# Neural-network predictions for known or invented materials (not calculations)

## AgTaO3/SrZrO3 heterojunction, strained to BiSc0.75In0.25O3 (001)
an ML model of a dielectric-dependent hybrid with spin–orbit coupling results
remark: this method failed a lab check
valence-band offset (AgTaO3 minus SrZrO3): 1.07 eV